formula	functional	remark	threshold voltage shift ΔVth [V]
a-SiO2/UO_x/a-HfO2 (10.9×10¹⁴ U atoms/cm² in the interlayer)	ML-DFT-r2SCAN	a learned potential made the glass; this method failed a lab check; the HfO2 is largely crystalline	-0.257
a-SiO2/ZrO_x/a-HfO2 (3.6×10¹⁴ Zr atoms/cm² in the interlayer)	ML-DFT-r2SCAN	a learned potential made the glass; this method failed a lab check; the HfO2 is largely crystalline	-0.091